# Predictions of a model fitted to DFT (not simulated directly)

Crystal; Space group; Theory; Transverse wave speed cT [km/s]
ZrS; I4₁md, tetragonal; ML-r2SCAN; 4.07
Eu₂AsI; R3̄m, rhombohedral; ML-r2SCAN+rVV10; 1.91
Ba₂SrGaAgGeAu; P2₁/m, monoclinic; ML-r2SCAN+rVV10; 1.51
Zn₂AuPt; Pmmm, orthorhombic; ML-r2SCAN; 1.74
Mn₁₂BPd₅; P6̄m2, hexagonal; ML-r2SCAN; 2.71
Sn₂Zn₃TiO₈; P2₁/c, monoclinic; ML-r2SCAN; 3.08
Bi₂Cu₃Co₃Sr; R3m, rhombohedral; ML-r2SCAN; 1.84
Heusler InTiNi₂; -; ML-r2SCAN; 2.48